Sm2Sc4NiGe13 in Pmmn, (001) surface plane
functional: ML-DFT-r2SCAN
surface energy γ: 1.1 J/m^2

RbInHfO4 in P2_1/m, (100) surface plane
functional: ML-DFT-r2SCAN
surface energy γ: 0.3 J/m^2